Surrogate-model predictions

[ML-estimated r2SCAN+rVV10] SrTl(110) grown on NaYS2(10-14) (remark: this method failed a lab check: work of separation): ideal work of separation = 0.69 J/m²
[ML-estimated r2SCAN+rVV10] LaTaO4(100) grown on TlCl(110): ideal work of separation = 0.95 J/m²
[ML-estimated r2SCAN+rVV10] LaSF(101) grown on CaF2(110): ideal work of separation = 0.66 J/m²
[ML-estimated r2SCAN+rVV10] Ti6O(0001) grown on Mg4Ta2O9(0001) (remark: this method failed a lab check: work of separation): ideal work of separation = 2.4 J/m²
[ML-estimated r2SCAN+rVV10] F-43m GaSb(100) on P-4m2 InGaSb2(001) [zincblende (100)]: ideal work of separation = 1.76 J/m²
[ML-estimated r2SCAN+rVV10] PbS(111) grown on GdVO4(100): ideal work of separation = 0.32 J/m²
[ML-estimated r2SCAN+rVV10] rock salt-type TiC(001)–Co(0001) interface (remark: this method has passed no lab check, and failed one on pairs that react): ideal work of separation = 3.28 J/m²
[ML-estimated r2SCAN+rVV10] YGe3(010) grown on NbIr3(111): ideal work of separation = 3.99 J/m²
[ML-estimated r2SCAN+rVV10] Y2C3(110) grown on Ir(111): ideal work of separation = 3.46 J/m²
[ML-estimated r2SCAN+rVV10] TbZn(110) grown on InP(110) (remark: this method failed a lab check: work of separation): ideal work of separation = 1.87 J/m²
[ML-estimated r2SCAN+rVV10] Nb2C(201) grown on ThN(111): ideal work of separation = 3.34 J/m²
[ML-estimated r2SCAN+rVV10] Ti5Se4(110) grown on W2C(010): ideal work of separation = 2.72 J/m²
[ML-estimated r2SCAN+rVV10] bcc W(100) grown on Hf3AlN(010): ideal work of separation = 5.18 J/m²
[ML-estimated r2SCAN+rVV10] P63/mmc Ta3AlC2(0001) on Pm-3m Cu3Au(100): ideal work of separation = 4.58 J/m²
[ML-estimated r2SCAN+rVV10] CuInSe2(110) grown on Bi2Se3(0001): ideal work of separation = 0.22 J/m²
[ML-estimated r2SCAN+rVV10] Ir3Si(110) grown on MgPd(111): ideal work of separation = 3.53 J/m²